Surrogate-model predictions

Q: What does ML-r2SCAN+rVV10 give for Rh(001) on MoO2(−101) (tugarinovite structure) (remark: this method has passed no lab check, and failed one on pairs that react)?
A: The work of separation W$_{sep}$ is 2.24 J m-2.

Task: estimate the ML-r2SCAN+rVV10 result for P213 RuGe(100) on Fdd2 PdF4(100).
Answer: work of separation W$_{sep}$ 3.2 J m-2

Task: estimate the ML-r2SCAN+rVV10 result for Fm-3m Cu(100) on I4/mcm Nb5Ge3(101).
Answer: work of separation W$_{sep}$ 3.06 J m-2

Task: estimate the ML-r2SCAN+rVV10 result for NdMg$_2$ (111) on a HoRh (111) substrate.
Answer: work of separation W$_{sep}$ 2.84 J m-2

Task: estimate the ML-r2SCAN+rVV10 result for P6/mmm BaAg5(10-10) on Cmcm SrSn(010).
Answer: work of separation W$_{sep}$ 1.11 J m-2

Q: What does ML-r2SCAN+rVV10 give for FePt (100) on an YIr$_2$ (111) substrate?
A: The work of separation W$_{sep}$ is 3.71 J m-2.

Task: estimate the ML-r2SCAN+rVV10 result for rhombohedral LaAlO$_3$ (01-12) on a Sr$_3$BiN (100) substrate.
Answer: work of separation W$_{sep}$ 2.06 J m-2

Task: estimate the ML-r2SCAN+rVV10 result for Bi$_2$S$_3$ (100) on a BaSiF$_6$ (11-20) substrate.
Answer: work of separation W$_{sep}$ 0.22 J m-2

Q: What does ML-r2SCAN+rVV10 give for I4/mcm Ta2B(101) on P63/mmc Ho(0001)?
A: The work of separation W$_{sep}$ is 3.61 J m-2.

Task: estimate the ML-r2SCAN+rVV10 result for BaAg$_5$ (0001) on a Li (111) substrate.
Answer: work of separation W$_{sep}$ 1.65 J m-2

Q: What does ML-r2SCAN+rVV10 give for In (110) on a NbIr$_3$ (110) substrate?
A: The work of separation W$_{sep}$ is 3.79 J m-2.

Task: estimate the ML-r2SCAN+rVV10 result for R-3m Bi2GeTe4(0001) on R-3c PrAlO3(01-12).
Answer: work of separation W$_{sep}$ 0.58 J m-2

Task: estimate the ML-r2SCAN+rVV10 result for Cu$_2$CdSnTe$_4$ (001) on a CaCl$_2$ (010) substrate.
Answer: work of separation W$_{sep}$ 0.22 J m-2

Q: What does ML-r2SCAN+rVV10 give for InTe (100) on an IrO$_2$ (100) substrate?
A: The work of separation W$_{sep}$ is 1.72 J m-2.

Q: What does ML-r2SCAN+rVV10 give for Fm-3m Li2Te(111) on P-3m1 La2O3(01-11)?
A: The work of separation W$_{sep}$ is 0.68 J m-2.

Task: estimate the ML-r2SCAN+rVV10 result for YB$_6$ (111) on a Ba$_3$As$_2$O$_8$ (0001) substrate (remark: this method failed a lab check: work of separation).
Answer: work of separation W$_{sep}$ 0.8 J m-2

Task: estimate the ML-r2SCAN+rVV10 result for ZrB$_2$ (11-20) on a CdP$_2$ (100) substrate (remark: this method failed a lab check: work of separation).
Answer: work of separation W$_{sep}$ 1.86 J m-2

Task: estimate the ML-r2SCAN+rVV10 result for TaGe$_2$ (0001) on a Si$_2$CN$_4$ (100) substrate (remark: this method failed a lab check: work of separation).
Answer: work of separation W$_{sep}$ 1.69 J m-2

Task: estimate the ML-r2SCAN+rVV10 result for Fm-3m TiC(100) on F-43m TiPtGe(110) (remark: this method failed a lab check: work of separation).
Answer: work of separation W$_{sep}$ 2.48 J m-2

Task: estimate the ML-r2SCAN+rVV10 result for I-42d CuInSe2(110) on Amm2 BaTiO3(010).
Answer: work of separation W$_{sep}$ 1.01 J m-2

Q: What does ML-r2SCAN+rVV10 give for SrN$_2$O$_6$ (110) on a GaSb (110) substrate?
A: The work of separation W$_{sep}$ is 0.29 J m-2.

Q: What does ML-r2SCAN+rVV10 give for Fm-3m Rh(100) on P63/mmc Zr(0001)?
A: The work of separation W$_{sep}$ is 6.25 J m-2.

Task: estimate the ML-r2SCAN+rVV10 result for HfTe$_3$ (001) on a TiN (100) substrate.
Answer: work of separation W$_{sep}$ 1.17 J m-2

Q: What does ML-r2SCAN+rVV10 give for P21/c MoO2(100) on F-43m ZnTe(110) (remark: this method failed a lab check: work of separation)?
A: The work of separation W$_{sep}$ is 0.46 J m-2.